Machine-learning estimates for materials that may not exist.

β-AlGa0.75In0.25O3/β-Al1.25In0.5Ga0.25O3 on a (010) β-AlGaO3 substrate | an ML model of a dielectric-dependent hybrid + SOC (remark: this method failed a lab check) | CBM of the second layer relative to the first layer: -0.29 eV